Neural-network predictions for materials that may not exist:

## La₃SbO₃ (C2/m)
ML-r2SCAN meta-GGA results
elastic constant (C33): 129 GPa

## yttrium silicide Y₅Si₄ (C2/m)
ML-r2SCAN meta-GGA results
elastic constant (C33): 147 GPa

## YAlFe₆Ni₄Sn₄Ge₃ (Amm2)
ML-r2SCAN meta-GGA results
elastic constant (C33): 210 GPa

## thallium yttrium selenide TlYSe₂ (R-3m)
ML-r²SCAN+rVV10 results
elastic constant (C33): 76 GPa